ML-r²SCAN gives the Sn–Cu exchange defect in monoclinic La-Cu-Sn compound LaCu<sub>2</sub>Sn<sub>2</sub> (space group C2/m, monoclinic) (charge: 0) an E<sub>f</sub> (close antisite pair) of 1.33 eV.
ML-r²SCAN predicts that B and P on each other's sites in B2PN (space group I-42d) (charge: 0) has an E<sub>f</sub> (close antisite pair) of 2.82 eV.
ML-r2SCAN+rVV10 gives the Bi–Sc exchange defect in rhombohedral bismuth scandium telluride (Bi<sub>3</sub>ScTe<sub>6</sub>) (space group R-3, rhombohedral) (charge: 0) an E<sub>f</sub> (close antisite pair) of 0.15 eV.
ML-r²SCAN gives Ga and La on each other's sites in La3Ga5O12 (space group Ia-3d) (charge: 0) an E<sub>f</sub> (close antisite pair) of 3.38 eV.
ML-r2SCAN+rVV10 predicts that the In–Ga exchange defect in tetragonal silver gallium indium telluride (Ag<sub>2</sub>GaInTe<sub>4</sub>) (space group I-4, tetragonal) (charge: 0) has an E<sub>f</sub> (close antisite pair) of 0.03 eV.
ML-r²SCAN gives Ca and Mo on each other's sites in CaAcMo2O8 (space group I-4) (charge: 0) an E<sub>f</sub> (close antisite pair) of 4.36 eV.
ML-r²SCAN gives the C–Zr exchange defect in trigonal zirconium titanium carbide (ZrTi<sub>5</sub>C<sub>3</sub>) (space group P-31c, trigonal) (charge: 0) an E<sub>f</sub> (close antisite pair) of 9.18 eV.
ML-r²SCAN predicts that the Mg–Au exchange defect in tetragonal MgAu<sub>2</sub>GeS<sub>4</sub> (space group P-42c, tetragonal) (charge: 0) has an E<sub>f</sub> (close antisite pair) of 1.12 eV.
ML-r2SCAN+rVV10 predicts that the Te–Hg exchange defect in orthorhombic potassium mercury aluminum telluride (KHg<sub>2</sub>AlTe<sub>4</sub>) (space group I222, orthorhombic) (charge: 0) has an E<sub>f</sub> (close antisite pair) of 1.87 eV.
ML-r²SCAN predicts that the W–N exchange defect in triclinic BaSr<sub>3</sub>W<sub>4</sub>O<sub>4</sub>N<sub>8</sub> (space group P1, triclinic) (charge: 0) has an E<sub>f</sub> (close antisite pair) of 7.91 eV.
ML-r²SCAN predicts that Hf and W on each other's sites in Hf2WO8 (space group Cm) (charge: 0) has an E<sub>f</sub> (close antisite pair) of 0.92 eV.
ML-r²SCAN gives the Si–Sc exchange defect in trigonal ScSiTe (space group P-3m1, trigonal) (charge: 0) an E<sub>f</sub> (close antisite pair) of 2.82 eV.
ML-r²SCAN predicts that the Ta–Y exchange defect in monoclinic Sr<sub>2</sub>YTaO<sub>6</sub> (strontium yttrium tantalate) (space group P2<sub>1</sub>/c, monoclinic) (charge: 0) has an E<sub>f</sub> (close antisite pair) of 1.44 eV.
ML-r²SCAN gives the Sc–Ru exchange defect in cubic Sc-Ru compound ScRu<sub>3</sub> (space group Fm-3m, cubic) (charge: 0) an E<sub>f</sub> (close antisite pair) of 0.45 eV.
ML-r²SCAN predicts that the Ti–Ba exchange defect in tetragonal barium titanium niobium oxide (Ba<sub>2</sub>TiNb<sub>4</sub>O<sub>9</sub>) (space group P4/mmm, tetragonal) (charge: 0) has an E<sub>f</sub> (close antisite pair) of 5.77 eV.
ML-r²SCAN predicts that the Zn–Sr exchange defect in tetragonal zinc strontium indium sulfide (ZnSr<sub>2</sub>InS<sub>4</sub>) (space group I-42m, tetragonal) (charge: 0) has an E<sub>f</sub> (close antisite pair) of 1.17 eV.
ML-r²SCAN predicts that the Al–Ba exchange defect in tetragonal Ba-Al compound Ba<sub>2</sub>Al (space group I4/mmm, tetragonal) (charge: 0) has an E<sub>f</sub> (close antisite pair) of 2.08 eV.
ML-r²SCAN gives the Ta–P exchange defect in tetragonal TaP (tantalum phosphide) (space group I4<sub>1</sub>md, tetragonal) (charge: 0) an E<sub>f</sub> (close antisite pair) of 7.78 eV.
ML-r²SCAN predicts that the Au–In exchange defect in orthorhombic Sr-Au-In compound SrAu<sub>3</sub>In<sub>3</sub> (space group Pmmn, orthorhombic) (charge: 0) has an E<sub>f</sub> (close antisite pair) of 0.63 eV.
ML-r²SCAN predicts that Zr and Ga on each other's sites in Y2ZrSc3Ga3 (space group Ama2) (charge: 0) has an E<sub>f</sub> (close antisite pair) of 1.45 eV.
ML-r²SCAN predicts that the Rh–Tc exchange defect in cubic Fe-Tc-Rh compound Fe<sub>2</sub>Tc<sub>3</sub>Rh<sub>15</sub> (space group Pm-3m, cubic) (charge: 0) has an E<sub>f</sub> (close antisite pair) of 0.11 eV.
ML-r²SCAN gives the Ge–Ti exchange defect in orthorhombic titanium indium germanide (Ti<sub>6</sub>InGe) (space group Amm2, orthorhombic) (charge: 0) an E<sub>f</sub> (close antisite pair) of 1.43 eV.
ML-r²SCAN gives the In–Ba exchange defect in orthorhombic Ba-Mg-In compound Ba<sub>8</sub>MgIn<sub>2</sub> (space group Immm, orthorhombic) (charge: 0) an E<sub>f</sub> (close antisite pair) of 1.04 eV.
ML-r²SCAN predicts that the Ga–Ge exchange defect in hexagonal barium gallium germanide (Ba<sub>5</sub>Ga<sub>5</sub>Ge) (space group P-6m2, hexagonal) (charge: 0) has an E<sub>f</sub> (close antisite pair) of 0.79 eV.
ML-r²SCAN predicts that the Al–Co exchange defect in hexagonal Co-Al-V compound Co<sub>3</sub>Al<sub>2</sub>V (space group P6<sub>3</sub>/mmc, hexagonal) (charge: 0) has an E<sub>f</sub> (close antisite pair) of 1.02 eV.
ML-r²SCAN gives P and W on each other's sites in W3O5(PO4)2 (space group P-1) (charge: 0) an E<sub>f</sub> (close antisite pair) of 2.55 eV.
ML-r²SCAN gives the Ti–Zn exchange defect in monoclinic zinc titanium oxide (Zn<sub>2</sub>Ti<sub>3</sub>O<sub>8</sub>) (space group C2/m, monoclinic) (charge: 0) an E<sub>f</sub> (close antisite pair) of 0.76 eV.
ML-r²SCAN gives Si and Ni on each other's sites in Ni2Si3 (space group P63/mmc) (charge: 0) an E<sub>f</sub> (close antisite pair) of 2.03 eV.
ML-r2SCAN+rVV10 predicts that the Sb–Zn exchange defect in orthorhombic calcium zinc antimonide (CaZn<sub>2</sub>Sb<sub>2</sub>) (space group Pnma, orthorhombic) (charge: 0) has an E<sub>f</sub> (close antisite pair) of 2.31 eV.
ML-r²SCAN predicts that the H–C exchange defect in triclinic C<sub>16</sub>H<sub>20</sub>O<sub>3</sub> (space group P-1, triclinic) (charge: 0) has an E<sub>f</sub> (close antisite pair) of 0.67 eV.
ML-r²SCAN gives the P–Si exchange defect in orthorhombic LaPSi (space group Imm2, orthorhombic) (charge: 0) an E<sub>f</sub> (close antisite pair) of 0.84 eV.
ML-r2SCAN+U gives the Ni–Ca exchange defect in rhombohedral calcium nickel fluoride (CaNiF<sub>6</sub>) (space group R-3, rhombohedral) (charge: 0) an E<sub>f</sub> (close antisite pair) of 3.44 eV.